formula & space group & system & functional & remark & result \\
\hline
ZrTe3 (001) deposited on ThRh3 (100) & - & - & ML-r2SCAN+rVV10 & this method failed a lab check & work of separation 2.41 J/m^2 \\
Se2Th & Pnma, #62 & - & ML-r2SCAN+rVV10 & - & average lattice thermal conductivity κ_L at 300 K without isotope scattering (Boltzmann transport equation, r2SCAN) 1.82 W m-1 K-1 \\
C26H22N4O4 & P-1 & neutral N vacancy, N-rich & ML-DFT-r2SCAN & - & formation energy E_f 1.29 eV \\
amorphous SiO2–HfO2 dielectric stack incorporating a layer of Ca–Zr–O with cation fractions of 50% Ca and 50% Zr & - & - & ML-DFT-r2SCAN & a learned potential made the glass; this method failed a lab check; the HfO2 is largely crystalline & ΔVt -0.494 V \\
AlCK2O3P & Pmn2_1, #31 & - & ML-DFT-r2SCAN & - & conduction-band effective mass 0.57 m₀ \\
Fm-3m Rh(111) on I-42d CdGeAs2(101) & - & - & ML-r2SCAN+rVV10 with HSE06 band edges & this method failed a lab check & electron injection barrier 0.23 eV \\
a-SiO2–Al2O3–TiO2 (69.5 mol% SiO2, 19.8 mol% Al2O3, 10.8 mol% TiO2) & - & - & ML-DFT-r2SCAN & a learned potential made the glass & estimated electronic band gap taking tail states into account 3.19 eV \\
Pt5Zn & C2/m, #12 & (20-1) slab & ML-DFT-r2SCAN & - & r²SCAN adsorption energy of NH3 -1.15 eV \\
CuC2H6SeF & P21/c & (011) surface & ML-r2SCAN+rVV10 & - & γ_surf 0.19 J/m^2 \\
a-Al2O3–Ta2O5–SiO2–Lu2O3 (45.6 mol% Al2O3, 23.7 mol% Ta2O5, 24.6 mol% SiO2, 6.1 mol% Lu2O3) & - & - & ML-r2SCAN with HSE06's shift & a learned potential made the glass; this method failed a lab check & estimated optical band gap (Tauc) 5.09 eV \\
GeSe2Tl2 & Pbam, #55 & (100) slab & ML-r2SCAN+rVV10 & - & ionisation energy 4.14 eV \\
a-Te0.78Sr0.14Ti0.08O1.35N0.34 & - & - & ML-DFT-HSE06 & a learned potential made the glass & estimated electronic band gap taking tail states into account 2.95 eV \\
Cl3Gd5O12P4 & I4/m, #87 & - & ML-DFT-HSE06 & - & estimated VBM–CBM gap 4.53 eV \\
MnRhSi & Pnma, #62 & - & ML-DFT-r2SCAN & - & ħω_p 3.07 eV \\
Ag17Au5Ga3Zn & Immm, #71 & - & ML-DFT-r2SCAN & - & E_f -0.03 eV atom⁻¹ \\
a-Se63Ge23Sb7Te7 & - & - & ML-r2SCAN with HSE06's shift & a learned potential made the glass; this method failed a lab check & estimated optical band gap (Tauc) 1.54 eV \\
Cu2InIrO6 & C2/c, #15 & neutral oxygen vacancy defect, O-rich limit & ML-DFT-r2SCAN & - & formation energy E_f 2.35 eV \\
Mg3Pb & Fm-3m & - & ML-PBEsol+SOC & - & intrinsic resistivity at 300 K 15.7 μΩ-cm \\
β-Al0.5In0.5GaO3/β-(Al0.125Ga0.875)2O3 heterojunction on β-Ga2O3(−201) & - & - & an ML model of a dielectric-dependent hybrid+SOC & this method failed a lab check & valence band offset E_v(β-Al0.5In0.5GaO3) − E_v(β-Al0.25Ga1.75O3) 0.42 eV \\
NiSi2 (110)–α-In2Se3 monolayer (octahedral In down) interface & - & - & ML-r2SCAN+rVV10 with HSE06 band edges & this method failed a lab check & electron injection barrier -0.37 eV \\
ErNbO6Zn2 & P2_1/c, #14 & - & ML-DFT-r2SCAN & - & ε(0) 42.6 \\
Sc (0001)–MoSSe monolayer (S side down) interface & - & - & ML-r2SCAN+rVV10 with HSE06 band edges & this method failed a lab check & electron injection barrier 0.64 eV \\
amorphous SiO2–HfO2 dielectric stack incorporating a layer of Al–Ba–O with cation fractions of 75% Al and 25% Ba & - & - & ML-DFT-r2SCAN & a learned potential made the glass; this method failed a lab check; the HfO2 is largely crystalline & ΔVt -0.402 V \\
In9Ti2Y & R-3m, #166 & - & ML-DFT-r2SCAN & - & ħω_p 3.36 eV \\
monolayer PtS2 on Co(0001) & - & - & ML-r2SCAN+rVV10 & - & rigid work of separation 1.61 J/m^2 \\
BaFeOP & P6_3mc, #186 & - & ML-DFT-HSE06 & - & clamped-ion dielectric permittivity ε(∞) 8.0 \\
ZrW2 on ZnO(10-10) & - & - & ML-DFT-r2SCAN & - & interfacial energy -1.86 J/m^2 \\
YGa2 on AlP(001) & - & - & ML-DFT-r2SCAN & - & interfacial energy 0.38 J/m^2 \\
I4/mmm La2BiO2(101) on P4/ncc Sr3SiO5(100) & - & - & ML-r2SCAN+rVV10 & this method failed a lab check & work of separation 1.15 J/m^2 \\
SiTeS & P21/c & F on S's site, in the growth that favours it most & ML-r2SCAN+rVV10 with HSE06 band edges & further charges may be stable & formation energy with the Fermi level at midgap 1.57 eV \\
Co5V3 & Cmmm, #65 & interchange of one V atom and one Co atom, charge: 0 & ML-DFT-r2SCAN & - & swap energy ΔE_swap for two nearby atoms 0.37 eV \\
H6LuN3 & R-3c, #167 & - & ML-DFT-HSE06 & - & E_f -0.59 eV atom⁻¹ \\